1. GeAs2O7 (P21/c): ML-r²SCAN shifted to the HSE06 gap Abbe's number 47.7
2. Ba<sub>2</sub>In<sub>5</sub>Ni<sub>5</sub>Pt<sub>4</sub> (Amm2): ML-DFT-r2SCAN interband contribution to ε<sub>2</sub> at 2 eV 15.4
3. K<sub>3</sub>NaZnPo<sub>2</sub>P<sub>2</sub>Pt (Cmcm): ML-r²SCAN+rVV10 valence-band separation E<sub>v1</sub> − E<sub>v2</sub> 0.068 eV
4. Gd2CuAuO4 (P-6m2): ML-DFT-r2SCAN ω<sub>max</sub> 728 cm-1